Estimates from a network trained on simulations for possibly hypothetical materials (not simulated directly).

We ran an ML model of a learned potential on Mg-Al-O glass (cation ratio Mg:Al = 67:33) and found that its volumetric mass density is 2.91 g/cc. We ran an ML model of a learned potential on amorphous Ge14Sb6Se80 and found that its volumetric mass density is 4.21 g/cc. When Y-Si-Mg-O glass (cation ratio Y:Si:Mg = 65:28:7) is calculated with an ML model of a learned potential, the volumetric mass density is 4.41 g/cc. We ran an ML model of a learned potential on Si19.1La10.9Ta7.5O41.3N21.3 glass and found that its volumetric mass density is 5.17 g/cc. When amorphous Ga12Sb7S57Se24 is calculated with an ML model of a learned potential, the volumetric mass density is 3.30 g/cc. We ran an ML model of a learned potential on Ge-Ta-O glass (cation ratio Ge:Ta = 52:48) and found that its volumetric mass density is 4.96 g/cc. When Si-La-Y-Ti-O glass (cation ratio Si:La:Y:Ti = 59:25:8:8) is calculated with an ML model of a learned potential, the volumetric mass density is 3.68 g/cc. We ran an ML model of a learned potential on gallium-silicon-selenium glass (36 at.% Ga, 18 at.% Si and 46 at.% Se) and found that its volumetric mass density is 4.24 g/cc. We ran an ML model of a learned potential on La29.3Si12.5O36.7N21.5 glass and found that its volumetric mass density is 5.48 g/cc. We ran an ML model of a learned potential on amorphous Sb61Y33Sc6 oxide and found that its volumetric mass density is 4.71 g/cc. When amorphous Si13Se87 is calculated with an ML model of a learned potential, the volumetric mass density is 3.70 g/cc. We ran an ML model of a learned potential on silicon-arsenic-tellurium glass (72 at.% Si, 6 at.% As and 22 at.% Te) and found that its volumetric mass density is 3.79 g/cc. When Ge25.4La14.3O36.2N24.1 glass is calculated with an ML model of a learned potential, the volumetric mass density is 5.08 g/cc. When arsenic-antimony-selenium glass (35 at.% As, 20 at.% Sb and 45 at.% Se) is calculated with an ML model of a learned potential, the volumetric mass density is 4.75 g/cc. When amorphous Sb25Ge22Te45S8 is calculated with an ML model of a learned potential, the volumetric mass density is 5.56 g/cc. We ran an ML model of a learned potential on amorphous As12Sb15Ga5Se68 and found that its volumetric mass density is 4.72 g/cc. We ran an ML model of a learned potential on Si-La-Mg-O glass (cation ratio Si:La:Mg = 64:34:2) and found that its volumetric mass density is 3.78 g/cc. When amorphous As oxynitride with 36% N is calculated with an ML model of a learned potential, the volumetric mass density is 3.96 g/cc. When antimony-tellurium-selenium-sulfur glass (21 at.% Sb, 34 at.% Te, 5 at.% Se and 40 at.% S) is calculated with an ML model of a learned potential, the volumetric mass density is 4.68 g/cc. When Si16.5Ga12Sc6.7Ta2.2O54.4N8.1 glass is calculated with an ML model of a learned potential, the volumetric mass density is 3.58 g/cc. We ran an ML model of a learned potential on amorphous Si74Al19Sc7 oxynitride with 25% N and found that its volumetric mass density is 2.64 g/cc. When Ti-Si-Y-Sc-O glass (cation ratio Ti:Si:Y:Sc = 53:18:18:11) is calculated with an ML model of a learned potential, the volumetric mass density is 4.11 g/cc. When amorphous Si81Sc19 oxynitride with 11% N is calculated with an ML model of a learned potential, the volumetric mass density is 2.53 g/cc. When germanium-silicon-arsenic-selenium-sulfur glass (20 at.% Ge, 10 at.% Si, 17 at.% As, 8 at.% Se and 45 at.% S) is calculated with an ML model of a learned potential, the volumetric mass density is 3.02 g/cc.